Machine-learning estimates, not calculations

* m-ZrO2, Ba_Zr-C_O complex: ML-estimated HSE06 (remark: shallow levels aren't counted) transition level above valence band (-1/-2) 3.43 eV
* orthorhombic Si2N2O, Ga on O's site next to La on Si's site: ML-HSE06 association energy for Ga_O(+2) + La_Si(0) → Ga_O–La_Si(+2) 4 eV
* 4H-SiC (space group P63mc), Ga occupying one Si site and the Li_i defect on neighbouring sites: ML-estimated HSE06 binding energy (positive if they attract) (Ga_Si(-1) + Li_i(+1) → Ga_Si–Li_i(0)) 0.78 eV
* SiGe, ordered as zinc blende (the real alloy is random), +1 state of interstitial Ru atoms: surrogate r2SCAN migration energy 0.89 eV